crystal  symmetry  system  theory  remark  result
BF3  R-3c, No. 167  (10-10) facet, from the bulk band edges  ML-r2SCAN  -  ionization potential (IP) 10.88 eV
amorphous Si58Ta36Mg6 oxide  -  -  ML-r2SCAN  a learned potential made the glass  ΔE_form -2.93 eV atom⁻¹
Y3O2In3  C2/m, No. 12  -  ML-r2SCAN  -  ΔEf -1.85 eV atom⁻¹
Tl(0001) coating on SrSnO3(001) (orthorhombic perovskite structure)  -  -  ML-r2SCAN+rVV10 with HSE06 band edges  -  n-type SBH 0.29 eV